Machine-learning estimates, not calculations

ML-predicted HSE06 run on monoclinic HfO2 in P21/c, monoclinic, (K_Hf + Be_Hf) complex (remark: shallow levels aren't counted) finished: transition level above valence band (+1/0) = 0.88 eV
surrogate HSE06 run on sinoite (Si2N2O), (O_N + Cl_O) complex finished: binding energy (positive if they attract) (Cl_O(-1) + O_N(+1) → Cl_O–O_N(0)) = 1.71 eV
ML-estimated HSE06 run on 4H-SiC in P63mc, hexagonal, vanadium incorporated on the carbon sublattice next to beryllium incorporated on the carbon sublattice finished: binding energy (positive if they attract) (between neutral defects) = 2.44 eV
ML-HSE06 run on 2H-WSe2 in P63/mmc, hexagonal, (Mo_W + Li_W) complex (remark: shallow levels aren't counted) finished: transition level above valence band (-2/-3) = 1.13 eV
ML-predicted HSE06 run on α-quartz SiO2 in P3221, trigonal, (Cu_Si + Al_Si) complex (remark: shallow levels aren't counted) finished: transition level above valence band (0/-1) = 1.58 eV
ML-estimated HSE06 run on monoclinic Ga2O3, (N_i + Mg_Ga) complex finished: binding energy (positive if they attract) (between neutral defects) = 2.36 eV
surrogate HSE06 run on GaP, (Lu_Ga + C_Ga) complex finished: binding energy (positive if they attract) (C_Ga(-1) + Lu_Ga(0) → C_Ga–Lu_Ga(-1)) = 0.59 eV
ML-HSE06 run on anatase TiO2, (Mn_i + B_Ti) complex finished: binding energy (positive if they attract) (B_Ti(-1) + Mn_i(+3) → B_Ti–Mn_i(+2)) = 1.7 eV
estimated HSE06 run on C in Fd-3m, cubic, (Co_C + Br_C) complex finished: binding energy (positive if they attract) (between neutral defects) = 3.86 eV
ML-HSE06 run on rutile SnO2, diffusion of interstitial molybdenum, q=+6 finished: migration barrier = 1.31 eV
ML-HSE06 run on ZrSiO4 in I41/amd, Sc on Si's site next to Sr on Zr's site finished: binding energy (positive if they attract) (Sc_Si(-1) + Sr_Zr(0) → Sc_Si–Sr_Zr(-1)) = 0.44 eV
ML-estimated HSE06 run on θ-Al2O3, (Ge_Al + Ga_Al) complex finished: binding energy (positive if they attract) (Fermi level at the conduction band's bottom) = 0.03 eV